Values estimated by a neural network for materials that may not exist (not first-principles results)

| compound | symmetry | functional | result |
|---|---|---|---|
| trigonal Be4MgSe5 | P3m1 | ML-r2SCAN | h⁺ polaron binding energy 56 meV |
| cubic Al3AuIr3Mn3Rh2 | F-43m | ML-r2SCAN | small-sphere absorption in water over the 400–700 nm range 14.8 μm²/μm³ |